Formula  Space group  System  Theory  Remark  Result
HfCl4 (hafnium tetrachloride)  P2/c, No. 13  (1 1 1) surface plane  ML-r2SCAN+rVV10  -  direction-averaged surface stress (tensile positive) 0.0 N/m
CaMg14Ti  P4/mmm, No. 123  -  ML-DFT (r2SCAN)  -  cohesive energy of the solid 1.8 eV per atom
C2/c Pd5B2(11-1) on Fm-3m Cu(111)  -  -  ML-r2SCAN+rVV10  -  work function difference (Pd5B2 minus Cu) -0.1 eV
CaCd7O8  P3m1, No. 156  Zn substituting for Ca (Zn_{Ca}), in the growth that favours it most  ML-r2SCAN with HSE06 band edges  further charges may be stable  defect formation energy of the +1 charge state for EF at the valence band edge -0.2 eV